# Output of a DFT surrogate

[ML-r2SCAN+rVV10] Br2S3F3 in R-3: me* = 2.7 mₑ
[ML-r2SCAN+rVV10] barium calcium telluride (Ba₃CaTe₄) in Cmmm: me* = 0.4 mₑ
[ML-r2SCAN+rVV10] rubidium mercury palladium chloride (Rb₂Hg₂PdCl₈) in C2/m: me* = 3 mₑ
[ML-DFT (r2SCAN)] Ba₂Ni₂P₂Te₂O₁₃ in C2/c: me* = 7 mₑ
[ML-r2SCAN+rVV10] Na₄Al₃GaSn₂Te₁₂ in R3: me* = 0.6 mₑ
[ML-r2SCAN+rVV10] sodium thallium chloride (Na₂TlCl₃) in Pmc2₁: me* = 0.7 mₑ
[ML-r2SCAN+U] AlGeWO₆ in P4₂nm: me* = 3 mₑ
[ML-r2SCAN+rVV10] Si20H22Cl2N2O2 in P-1: me* = 1.8 mₑ
[ML-r2SCAN+U+rVV10] sodium lithium iron fluoride (Na₃LiFe₆F₁₆) in Pna2₁: me* = 1.3 mₑ
[ML-r2SCAN+rVV10] cesium sodium mercury chloride (Cs₃NaHg₂Cl₈) in P3̄m1: me* = 0.6 mₑ
[ML-DFT (r2SCAN)] SrLi₄Ca₃Rh₄O₁₂ in P1̄: me* = 2.3 mₑ
[ML-r2SCAN+U] potassium copper platinum oxide (K₂CuPt₂O₆) in P2₁/c: me* = 12 mₑ
[ML-DFT (r2SCAN)] TlGeF5 in C2/c: me* = 0.8 mₑ
[ML-r2SCAN+rVV10] C₅H₇N₃ in P2₁2₁2₁: me* = 4 mₑ
[ML-DFT (r2SCAN)] SrSbO₂N in Cmc2₁: me* = 0.4 mₑ
[ML-r2SCAN+rVV10] C6H5O4N2F in P21/c: me* = 7 mₑ
[ML-r2SCAN+rVV10] rubidium copper cadmium sulfide (RbCuCdS₂) in Cmme: me* = 0.4 mₑ
[ML-r2SCAN+rVV10] C₁₂H₁₇NOPd in Amm2: me* = 5 mₑ
[ML-DFT (r2SCAN)] Ag₂Mg(SeO₃)₂ in C2/m: me* = 0.8 mₑ
[ML-r2SCAN+U] Ba3Tl6Cr4BiO21 in P1: me* = 5 mₑ
[ML-DFT (r2SCAN)] BaU2S5 in P21/c: me* = 11 mₑ
[ML-r2SCAN+rVV10] Cs3ScIn2BiBr9 in I4/mmm: me* = 0.8 mₑ
[ML-DFT (r2SCAN)] NaNpSbO₆ in P312: me* = 8 mₑ
[ML-r2SCAN+rVV10] C₆H₈Cl₃NO in P2₁/c: me* = 5 mₑ